ML-r²SCAN+rVV10 predicts that tetragonal Hf3Si2 (100) on monoclinic ZrSe3 (001) (remark: this method failed a lab check) has an ideal work of separation of 2.64 J/m2.